monoclinic In₆Mg₂CaSr₃Ge₁₆ (space group C2/c, No. 15) was studied in ML-DFT-r2SCAN, where its Poisson's ratio σ equals 0.249. Within ML-DFT-r2SCAN, trigonal Pd₉BiHg₇PuCa₂ (space group P-3m1, No. 164) is found to have a Poisson's ratio σ of 0.394. C12H16Ni3Se16O2 (space group C2/m) was studied in ML-r2SCAN+rVV10, where its Poisson's ratio σ equals 0.278. Within ML-DFT-r2SCAN, rhombohedral Ga₂AgPdMg₄ (space group R-3m, No. 166) is found to have a Poisson's ratio σ of 0.311. Within ML-DFT-r2SCAN, orthorhombic TaLiS₃ (space group Pna2₁, No. 33) is found to have a Poisson's ratio σ of 0.270. Within ML-DFT-r2SCAN, cubic Rh₆Ta₂C (space group Fm-3m, No. 225) is found to have a Poisson's ratio σ of 0.319. monoclinic BiAl₅P₄ (space group Pm, No. 6) was studied in ML-r2SCAN+rVV10, where its Poisson's ratio σ equals 0.265. hexagonal Ti₄P₃S (space group P-6m2, No. 187) was studied in ML-DFT-r2SCAN, where its Poisson's ratio σ equals 0.229. Within ML-DFT-r2SCAN, CaY2Cu3 (space group P4/mmm) is found to have a Poisson's ratio σ of 0.287. Within ML-r2SCAN+rVV10, monoclinic CrZr₂Y₆ (space group C2/m, No. 12) is found to have a Poisson's ratio σ of 0.273. monoclinic YBa₂Te₃ (space group C2/m, No. 12) was studied in ML-r2SCAN+rVV10, where its Poisson's ratio σ equals 0.267. tetragonal HfNiN₄ (space group I4₁md, No. 109) was studied in ML-r2SCAN+U, where its Poisson's ratio σ equals 0.306.